Machine-learning estimates, not calculations

TiN(100) [Fm-3m]/TaRu(110) [P4/mmm] stack
functional: ML-predicted r2SCAN+rVV10
ideal work of separation: 3.09 J m⁻²